Read every value below as a machine-learned estimate of what the stated method would give, not as a calculation or measurement. Some random noise has been added.

Our estimated r2SCAN+rVV10 estimate of the film-substrate work of separation (including relaxation, with the impurity remaining on the surface where it is more stable) for an overlayer of Mo(110) on BaO-ended BaTiO3(001) (cubic perovskite structure) with a sheet density of 4.7e14 C atoms per cm² at the buried interface (remark: this method failed a lab check: a work of adhesion's change between two substrates) is about 1.0 J/m².
Estimated bulk-to-interface segregation energy for C substituting for Si in the interfacial region of amorphous Al0.5Ca0.5O0.91N0.23/Si3Ge(001) (remark: an idealized interface; a learned potential made the glass) (estimated r2SCAN): about -0.9 eV.
The value we adopt for the estimated r2SCAN best-site segregation energy (interface minus semiconductor interior) of an extra Na atom between lattice sites sitting between the Ru (hcp) film and the SiGe(001) surface (remark: an idealized interface) is -1.6 eV.
System: a complex of one Ni atom in place of a host Te atom and one Sn atom in place of a host Te atom at nearest-neighbour separation in monolayer MoTe2; functional: estimated HSE06; binding energy (drop in energy from two distant neutral defects to one neutral pair): about 1.1 eV.
Going by estimated HSE06, the neutral-pair binding energy for C at an interstitial site with the Au-on-Si substitution as its nearest neighbour in silicon should be 1.14 eV.
Based on estimated r2SCAN+rVV10, the interfacial work of separation for Pb(111) on B-ended ZrB2(0001) (aluminium diboride structure) with 2.6 atoms/nm² of C between them (remark: this method has passed no lab check, and failed one on pairs that react) is estimated at about 1.30 J/m².
Note that the estimated HSE06 pair binding energy for one Mn atom in an interstitial position and one Al atom in place of a host Ge atom side by side in germanium (remark: all defects neutral) is 1.3 eV.
The short answer is that the estimated r2SCAN segregation energy (energy change on moving the dopant from inside the semiconductor to its most stable interface site) for Mg occupying one Si site at the junction of CuTe (relaxed from COD 1526237) and Si(110) (remark: an idealized interface) is -3.0 eV.
Next is the Nb interstitial at the buried interface of Nb-covered SiGe(110) (remark: an idealized interface), where estimated r2SCAN puts the best-site segregation energy (interface minus semiconductor interior) at -2.94 eV.
In this work, the best-site segregation energy for Ru at an interstitial site sitting between the AuSn (relaxed from COD 1510301) film and the Si(110) surface (remark: an idealized interface) at the estimated r2SCAN level is -1.32 eV.
Note on an interstitial Mo atom at the interface of Si(001) with an overlayer of TiSe (relaxed from COD 1538229) (remark: an idealized interface): bulk-to-interface transfer energy (dopant energy at the best interface site minus that in the semiconductor) with estimated r2SCAN is about -1.35 eV.
In estimated HSE06, the binding energy (energy released when two neutral defects form a neutral pair) associated with a defect pair in silicon with La on the Si sublattice next to Pt at an interstitial site is 2.5 eV.
The interfacial dopant segregation energy obtained with estimated r2SCAN for the Hf2Si/Ge(001) interface with Al at a site normally held by Ge (remark: an idealized interface) is -0.7 eV.
The estimated r2SCAN number for the bulk-to-interface segregation energy of one Li atom in an interstitial position at the interface of Si(001) with an overlayer of amorphous Ho2Si2O7 (remark: an idealized interface; a learned potential made the glass) is -2.71 eV.
